# Estimates from a network trained on simulations for materials that may not exist

ML-r²SCAN+rVV10 predicts that amorphous La48P24Zr17Ge11 oxide (remark: a learned potential made the glass) has an elastic modulus of 76 GPa.

ML-r²SCAN+rVV10 gives non-crystalline Si58C42 (2.618 g/cm3) (remark: a learned potential made the glass) an elastic modulus of 219 GPa.